ML estimates for possibly hypothetical materials (not simulated directly).

ML-r2SCAN+rVV10 run on CuPd (110)/LiYF4 (112) (remark: this method failed a lab check) finished: reversible work per unit area to separate the interface into two free surfaces = 0.5 J/m²
ML-r2SCAN+rVV10 run on Zr (0001)/SrO (001) (remark: this method failed a lab check) finished: reversible work per unit area to separate the interface into two free surfaces = 1.3 J/m²
ML-r2SCAN+rVV10 run on NiAl(110) on CaMoO4(001) (scheelite structure) (remark: this method failed a lab check) finished: reversible work per unit area to separate the interface into two free surfaces = 0.6 J/m²
ML-r2SCAN+rVV10 run on Os (0001)/TaB (101) (remark: this method failed a lab check) finished: reversible work per unit area to separate the interface into two free surfaces = 5.1 J/m²
ML-r2SCAN+rVV10 run on CuZn (110)/KCl (110) (remark: this method failed a lab check) finished: reversible work per unit area to separate the interface into two free surfaces = 0.4 J/m²
ML-r2SCAN+rVV10 run on Al3Sc (111)/Zr-terminated CaZrO3 (010) (remark: this method failed a lab check) finished: reversible work per unit area to separate the interface into two free surfaces = 1.3 J/m²
ML-r2SCAN+rVV10 run on CuZn (110)/La-terminated La2SiO5 (010) (remark: this method failed a lab check) finished: reversible work per unit area to separate the interface into two free surfaces = 0.8 J/m²
ML-r2SCAN+rVV10 run on Pt (111)/NiSi (210) (remark: this method failed a lab check) finished: reversible work per unit area to separate the interface into two free surfaces = 4.1 J/m²